Approximate values from a learned model for possibly hypothetical materials.

Q: What does ML-HSE06 give for Mg6ZrH9Pd3O19 in P4/mmm?
A: The predicted band gap E_g is 0.10 eV.

Q: What does ML-r²SCAN give for EuTiCr3As5 in P3m1?
A: The bulk modulus is 83 GPa.

Q: What does ML-r²SCAN+rVV10 give for H₂LiO₄V in #1?
A: The hole effective mass m_h* is 7.8 m_0.

Q: What does ML-r²SCAN+rVV10 give for ML WSi₂N₄ on a ZrTe₂ electrode?
A: The work per unit area to rigidly separate the interface is 0.27 J m-2.

Q: What does ML-r²SCAN give for CdZnTe₂(110) contacted by ZrNi₃?
A: The γ_int is 0.95 J m-2.

Q: What does ML-r²SCAN give for amorphous La73Si27 oxide (remark: a learned potential made the glass)?
A: The static dielectric constant is 20.0.

Task: estimate the ML-r²SCAN result for amorphous Mg76Ga24 oxynitride with 12% N (remark: a learned potential made the glass).
Answer: predicted bandgap with tail states 2.59 eV

Task: estimate the ML-HSE06 result for Ag₃BiO₈Pd₃ in #12.
Answer: predicted band gap E_g 0.43 eV

Task: estimate the ML-r²SCAN result for GeO₆PdTe in #160.
Answer: isotopically pure average lattice thermal conductivity at 300 K (r2SCAN, BTE) 17.5 W m⁻¹ K⁻¹

Task: estimate the ML-r²SCAN result for LaPt₂Sc₂ in #127.
Answer: bulk modulus 100 GPa

Q: What does ML-r²SCAN+U give for K2MoF6 in C2/m?
A: The m_e* is 18.5 m_0.

Q: What does ML-r²SCAN+rVV10 give for amorphous Si₇₄C₁₈H₈ (at.%, density 2.205 g/cm³) (remark: a learned potential made the glass)?
A: The Young's modulus (Y) is 114 GPa.